| compound | functional | remark | work of separation [J/m²] |
|---|---|---|---|
| Fd-3m ZrW2(111) on I41/amd ZrSiO4(110) | ML-r²SCAN+rVV10 | this method failed a lab check | 2.05 |
| tetragonal K₂PdCl₄ (001)/Cu3Au-type VIr₃ (110) | ML-r²SCAN+rVV10 | this method failed a lab check | 1.27 |
| cubic TiN (100)/chalcopyrite MgGeP₂ (100) | ML-r²SCAN+rVV10 | this method failed a lab check | 1.01 |
| tetragonal MgF₂ (101)/cubic AlP (110) | ML-r²SCAN+rVV10 | this method failed a lab check | 0.88 |
| cubic BaSe (100)/hexagonal GaN (11-20) | ML-r²SCAN+rVV10 | this method failed a lab check | 0.71 |
| bct In (101)/tetragonal MoO₂ (100) | ML-r²SCAN+rVV10 | this method failed a lab check | 0.78 |
| monoclinic HgCdO₂ (010)/body-centered cubic W (110), fit 2 | ML-r²SCAN+rVV10 | this method failed a lab check | 3.59 |
| Pm-3m BaSnO3(110) on P63mc PbI2(0001) [4H polytype] | ML-r²SCAN+rVV10 | this method failed a lab check | 0.30 |